Estimates, from a fitted model

Each compound, then its ML-estimated thermal conductivity κ [W/(m K)]
Mg6O8Si 9.6
titanium diphosphide 12.7
iron(III) iodide (space group #148) 1.10
S4Ge3O12 3.74
CsCuTlF6 1.03
NaGaSe2 1.62
LaSmHfO5 2.01
SrTePdO6 (space group #163) 4.89
V3Ga5Ir2 3.75
CuMgAsO4H 2.02
KSbO2 2.01
InSi2HO6 4.76
Hf1.96Fe0.04CuSb3 14.0
Ba3Ti2O7 1.55
Fe2GeAu (space group #216) 12.0
Cd0.54Sr0.46F2 (space group Fm-3m) 2.03